Estimates for ideal, clean interfaces

According to ML-predicted r2SCAN+rVV10, a Pm-3n Nb3Au(100)/P-3m1 PtTe2(0001) junction has a work of separation of 2.2 J/m².

According to ML-predicted r2SCAN+rVV10, a P-1 HfZrO4(001) [baddeleyite (001)]/P-3m1 La2O3(01-11) junction has a work of separation of 2.2 J/m².

According to ML-predicted r2SCAN+rVV10, a Pbcn Mo2C(101)/I4_1/amd CaCrO4(100) junction (remark: this method failed a lab check: work of separation) has a work of separation of 2.2 J/m².

According to ML-predicted r2SCAN+rVV10, the MgCO3(10−14) (calcite type)/Ce(001) interface (remark: this method failed a lab check: a work of adhesion's change between two substrates) has a work of separation of 0.6 J/m².

According to ML-predicted r2SCAN+rVV10, an I4/mcm CoSn2(100)/Im-3m Nb(110) junction has a work of separation of 2.6 J/m².

According to ML-predicted r2SCAN+rVV10, a Fm-3m Pt(110)/Pm-3m KMgF3(110) junction (remark: this method failed a lab check: work of separation) has a work of separation of 0.7 J/m².

At the ML-predicted r2SCAN+rVV10 level, an Im-3m Li(110)/P2/c ScTaO4(110) junction (remark: this method failed a lab check: work of separation) shows a work of separation of 1.5 J/m².

According to ML-predicted r2SCAN+rVV10, a Fd-3m Bi2Ru2O7(111)/I4_1/amd TbVO4(100) junction (remark: this method failed a lab check: work of separation) has a work of separation of 1.2 J/m².

According to ML-predicted r2SCAN+rVV10, a F-43m AlSb(111)A/P-3m1 Ge2Sb2Te5(0001) junction has a work of separation of 0.5 J/m².

At the ML-predicted r2SCAN+rVV10 level, a Fd-3m LaRh2(111)/R-3m Bi(0001) junction shows a work of separation of 2.1 J/m².

According to ML-predicted r2SCAN+rVV10, an I4/mmm WSi2(001)/Pmn2_1 Cu3PSe4(010) junction (remark: this method failed a lab check: work of separation) has a work of separation of 1.4 J/m².

At the ML-predicted r2SCAN+rVV10 level, a P-3m1 La2O3(01-11)/P-3m1 ThCu2P2(0001) junction shows a work of separation of 1 J/m².